Approximate values from a learned model:

ML-r²SCAN and r²SCAN+rVV10 run on Fr2Pt3Te4 (Fmmm) finished: optical permittivity ε_opt = 7.72
ML-r²SCAN run on Nb2CaO6 (P2_1/c) finished: optical permittivity ε_opt = 4.82
ML-r²SCAN run on ZnCa2Ge4SO12 (Cc) finished: optical permittivity ε_opt = 3.49
ML-r²SCAN run on Bi7Rb3O9Te3 (P6_3) finished: electronic dielectric permittivity εel (r2SCAN meta-GGA) = 5.30